# Surrogate-model predictions for possibly hypothetical materials

[ML-r2SCAN+rVV10 with HSE06 band edges] Zn (0001) on an Y2Si2O7 (110) substrate: φ_Bn = 2.40 eV
[ML-r2SCAN+rVV10 with HSE06 band edges] V (110) on a HfSiO4 (101) substrate: φ_Bn = 2.61 eV
[ML-r2SCAN+rVV10 with HSE06 band edges] Ni(001) on KMgF3(110) (cubic perovskite structure): φ_Bn = 3.37 eV
[ML-r2SCAN+rVV10 with HSE06 band edges] Ir(001) on Li3PO4(110) (lithiophosphate structure): φ_Bn = 4.92 eV
[ML-r2SCAN+rVV10 with HSE06 band edges] Cd (0001) on a LaOCl (001) substrate: φ_Bn = 1.41 eV
[ML-r2SCAN+rVV10 with HSE06 band edges] Pb (111) on a KBr (110) substrate: φ_Bn = 2.38 eV
[ML-r2SCAN+rVV10 with HSE06 band edges] AgMg (110) on a CaCO3 (10−14) substrate: φ_Bn = 2.60 eV
[ML-r2SCAN+rVV10 with HSE06 band edges] Sn (100) on a Ta2O5 (111) substrate: φ_Bn = 0.98 eV